ML estimates for materials that may not exist

Calculations on amorphous SiO2/HfO2 with an oxide layer of 50% Ga and 50% Tm with ML-r²SCAN (remark: a learned potential made the glass; this method failed a lab check; the HfO2 is largely crystalline) yield a threshold voltage shift ΔVth of -0.078 V. With ML-r²SCAN, we obtain for an amorphous SiO2/HfO2 stack with an oxide layer whose cations are 75% calcium and 25% boron (remark: a learned potential made the glass; this method failed a lab check; the HfO2 is largely crystalline) a threshold voltage shift ΔVth of -0.719 V. With ML-r²SCAN, we obtain for an amorphous SiO2/HfO2 stack with an oxide layer whose cations are 75% gadolinium and 25% holmium (remark: a learned potential made the glass; this method failed a lab check; the HfO2 is largely crystalline) a threshold voltage shift ΔVth of -0.419 V. With ML-r²SCAN, we obtain for amorphous SiO2/HfO2 with an oxide layer of 50% In and 50% Sr (remark: a learned potential made the glass; this method failed a lab check; the HfO2 is largely crystalline) a threshold voltage shift ΔVth of -0.776 V. Calculations on amorphous SiO2/HfO2 with an oxide layer of 50% V and 50% Sn with ML-r²SCAN (remark: a learned potential made the glass; this method failed a lab check; the HfO2 is largely crystalline) yield a threshold voltage shift ΔVth of -0.136 V. Calculations on an amorphous SiO2/HfO2 stack with an oxide layer whose cations are 75% titanium and 25% lutetium with ML-r²SCAN (remark: a learned potential made the glass; this method failed a lab check; the HfO2 is largely crystalline) yield a threshold voltage shift ΔVth of -0.063 V. With ML-r²SCAN, we obtain for amorphous SiO2/HfO2 with an oxide layer of 50% Gd and 50% Ho (remark: a learned potential made the glass; this method failed a lab check; the HfO2 is largely crystalline) a threshold voltage shift ΔVth of -0.389 V. Calculations on amorphous SiO2/HfO2 with an oxide layer of 75% Ti and 25% Ge with ML-r²SCAN (remark: a learned potential made the glass; this method failed a lab check; the HfO2 is largely crystalline) yield a threshold voltage shift ΔVth of -0.081 V. With ML-r²SCAN, we obtain for an amorphous SiO2/HfO2 stack with an oxide layer whose cations are 75% praseodymium and 25% dysprosium (remark: a learned potential made the glass; this method failed a lab check; the HfO2 is largely crystalline) a threshold voltage shift ΔVth of -0.564 V. Calculations on an amorphous SiO2/HfO2 stack with an oxide layer whose cations are 75% carbon and 25% germanium with ML-r²SCAN (remark: a learned potential made the glass; this method failed a lab check; the HfO2 is largely crystalline) yield a threshold voltage shift ΔVth of -0.465 V. With ML-r²SCAN, we obtain for amorphous SiO2/HfO2 with an oxide layer of 75% Lu and 25% In (remark: a learned potential made the glass; this method failed a lab check; the HfO2 is largely crystalline) a threshold voltage shift ΔVth of -0.193 V. Calculations on an amorphous SiO2/HfO2 gate stack with 3.6×10¹⁴ cations/cm² in its TmO_x dipole layer with ML-r²SCAN (remark: a learned potential made the glass; this method failed a lab check; the HfO2 is largely crystalline) yield a threshold voltage shift ΔVth of -0.244 V. With ML-r²SCAN, we obtain for an amorphous SiO2/HfO2 stack with an oxide layer whose cations are 75% radium and 25% tellurium (remark: a learned potential made the glass; this method failed a lab check; the HfO2 is largely crystalline) a threshold voltage shift ΔVth of -1.173 V. With ML-r²SCAN, we obtain for an amorphous SiO2/HfO2 stack with an oxide layer whose cations are 75% titanium and 25% niobium (remark: a learned potential made the glass; this method failed a lab check; the HfO2 is largely crystalline) a threshold voltage shift ΔVth of -0.121 V. Calculations on amorphous SiO2/HfO2 with an oxide layer of 50% Be and 50% Ta with ML-r²SCAN (remark: a learned potential made the glass; this method failed a lab check; the HfO2 is largely crystalline) yield a threshold voltage shift ΔVth of 0.017 V. With ML-r²SCAN, we obtain for amorphous SiO2/HfO2 with an oxide layer of 75% Dy and 25% Lu (remark: a learned potential made the glass; this method failed a lab check; the HfO2 is largely crystalline) a threshold voltage shift ΔVth of -0.346 V.